Neural-network predictions for materials that may not exist.

compound & theory & remark & electron barrier [eV] \\
\hline
Fm-3m Rh(110) on Fm-3m CeO2(110) & ML-r2SCAN+rVV10 with HSE06 band edges & this method failed a lab check & 0.78 \\
I41/amd YSi2(001)/P63mc GaN(10-10) Schottky contact & ML-r2SCAN+rVV10 with HSE06 band edges & this method failed a lab check & 0.89 \\
P4/mmm TaRu(110)/Pm-3m LaAlO3(110) Schottky contact & ML-r2SCAN+rVV10 with HSE06 band edges & this method failed a lab check & 0.68 \\
P63/mmc Hf(0001)/C2/m As2Te3(001) Schottky contact & ML-r2SCAN+rVV10 with HSE06 band edges & this method failed a lab check & 0.09 \\
P63/mmc NiSb(10-10)/R-3c InF3(10-14) Schottky contact & ML-r2SCAN+rVV10 with HSE06 band edges & this method failed a lab check & 1.51 \\
P63/mmc V2AlC(0001)/Cmc21 Si2N2O(110) Schottky contact & ML-r2SCAN+rVV10 with HSE06 band edges & this method failed a lab check & 3.18 \\
Pm-3m ScPt3(110) on P63/mmc WS2(0001) & ML-r2SCAN+rVV10 with HSE06 band edges & this method failed a lab check & 0.62 \\
P63/mmc Nb4AlC3(0001) on Pca21 Bi2WO6(100) & ML-r2SCAN+rVV10 with HSE06 band edges & this method failed a lab check & 0.41 \\
P-6m2 NbN(10-11)/Fm-3m K2Se(111) Schottky contact & ML-r2SCAN+rVV10 with HSE06 band edges & this method failed a lab check & -0.23 \\
Cmcm Nb2B3(010)/Fm-3m PbSe(110) Schottky contact, lattice match 2 & ML-r2SCAN+rVV10 with HSE06 band edges & this method failed a lab check & -0.19 \\
P63/mmc AuSn(0001)/Pmn21 Cu3AsS4(010) Schottky contact & ML-r2SCAN+rVV10 with HSE06 band edges & this method failed a lab check & 0.41 \\
P63/mmc Sr(0001)/R-3m TlBiTe2(0001) Schottky contact & ML-r2SCAN+rVV10 with HSE06 band edges & this method failed a lab check & -0.57 \\
I41md NbAs(001)/P4mm PbTiO3(210) Schottky contact & ML-r2SCAN+rVV10 with HSE06 band edges & this method failed a lab check & 0.41 \\
Pm-3n Nb3Pt(111) on Fm-3m BaF2(110) & ML-r2SCAN+rVV10 with HSE06 band edges & this method failed a lab check & 2.08 \\
Pnma ZrGe(110) on Fm-3m KH(100) & ML-r2SCAN+rVV10 with HSE06 band edges & this method failed a lab check & 1.00 \\
P4/mmm NbRu(101) on P21/c La2SiO5(100) & ML-r2SCAN+rVV10 with HSE06 band edges & this method failed a lab check & 1.88 \\